ML-r2SCAN+rVV10 gives Ba<sub>4</sub>MgCu (P2/m, monoclinic) a lowest plasma frequency of 1.65 eV.
ML-DFT (r2SCAN) predicts that Mg<sub>5</sub>Au<sub>4</sub>Y (P4/mmm, tetragonal) has a lowest plasma frequency of 5.26 eV.
ML-DFT (r2SCAN) predicts that La<sub>2</sub>IrRh<sub>3</sub>Al<sub>4</sub> (I-42m, tetragonal) has a lowest plasma frequency of 3.17 eV.
ML-DFT (r2SCAN) predicts that Ca35La5Si32 (P31m) has a lowest plasma frequency of 0.49 eV.
ML-DFT (r2SCAN) gives MnNi<sub>6</sub>Zn (P4/mmm, tetragonal) a lowest plasma frequency of 5.16 eV.
ML-DFT (r2SCAN) gives SrRhNi<sub>10</sub> (Pmmm, orthorhombic) a lowest plasma frequency of 3.57 eV.
ML-DFT (r2SCAN) predicts that TiNi<sub>4</sub>Ge (C2/m, monoclinic) has a lowest plasma frequency of 2.92 eV.
ML-DFT (r2SCAN) predicts that Hf<sub>6</sub>RuAl<sub>2</sub> (P-62m, hexagonal) has a lowest plasma frequency of 2.26 eV.